# ML estimates for possibly hypothetical materials

When Ga(010) on BN(0001) (layered boron nitride structure) is calculated with ML-r²SCAN+rVV10 (remark: this method failed a lab check), the work of separation is 0.28 J m⁻².